Estimates for ideal, clean interfaces

Pt(001) on a PbF₂(110) (fluorite structure) substrate
functional: surrogate r2SCAN+rVV10
remark: this method failed a lab check: a work of adhesion's change between two substrates
W_sep: 0.7 J m-2

NbO(100) (Pm-3m)/ZrSi(010) (Cmcm)
functional: surrogate r2SCAN+rVV10
W_sep: 3.6 J m-2

K(110) on WSi2(101) (molybdenum disilicide structure)
functional: surrogate r2SCAN+rVV10
remark: this method has passed no lab check, and failed one on pairs that react
W_sep: 1.3 J m-2

Ir₂P(100) (Fm-3m)/Ru(0001) (P6₃/mmc)
functional: surrogate r2SCAN+rVV10
W_sep: 5.5 J m-2

SrPd₂(100) (Fd-3m)/CaSnO₃(010) (Pnma)
functional: surrogate r2SCAN+rVV10
remark: this method failed a lab check: work of separation
W_sep: 2 J m-2

HfRu(100) (Pm-3m)/YIr₂(111) (Fd-3m)
functional: surrogate r2SCAN+rVV10
W_sep: 4.1 J m-2

PdCoO₂(01-12) (R-3m)/RbN₃(100) (I4/mcm)
functional: surrogate r2SCAN+rVV10
remark: this method failed a lab check: work of separation
W_sep: 0.8 J m-2

NbPd₃(001) (I4/mmm)/CaHBr(001) (P4/nmm)
functional: surrogate r2SCAN+rVV10
remark: this method failed a lab check: work of separation
W_sep: 0.8 J m-2

Im-3m Fe(110) on Pnma CaH2(100)
functional: surrogate r2SCAN+rVV10
remark: this method failed a lab check: work of separation
W_sep: 2.2 J m-2

P63/mmc Ti2GaN(0001) on C2/m Ga4GeO8(20-1)
functional: surrogate r2SCAN+rVV10
remark: this method failed a lab check: work of separation
W_sep: 4.1 J m-2

Al₃Sc(111) on a TiO₂(110) (rutile structure) substrate
functional: surrogate r2SCAN+rVV10
remark: this method failed a lab check: a work of adhesion's change between two substrates
W_sep: 1.8 J m-2

Immm RbO(011) on Pnnm FeAs2(010)
functional: surrogate r2SCAN+rVV10
W_sep: 0.4 J m-2

Pnma Ni3B(001) on P41212 SiO2(100)
functional: surrogate r2SCAN+rVV10
remark: this method failed a lab check: work of separation
W_sep: 2.5 J m-2

Fe(110) (Im-3m)/Nb₃Si₂(100) (P4/mbm)
functional: surrogate r2SCAN+rVV10
W_sep: 4.4 J m-2

P63/mcm Zr5Al3C(10-10) on Pnma Ni2Si(101)
functional: surrogate r2SCAN+rVV10
W_sep: 3.8 J m-2

P21/c MoO2(10-1) on I4/mmm Ba2ZrO4(110)
functional: surrogate r2SCAN+rVV10
remark: this method failed a lab check: work of separation
W_sep: 1.6 J m-2